Learned estimates of DFT results for real and hypothetical materials:

[ML-DFT (r2SCAN)] BaBiCu10 (Pmmm): reflectance (633 nm) = 63.0 %